According to ML-r2SCAN meta-GGA, orthorhombic SmNi₃P₃Ru₂ (Pmm2, No. 25) has an abs. cross section per particle volume (small sphere in water, 700–1350 nm) of 5.13 μm²/μm³.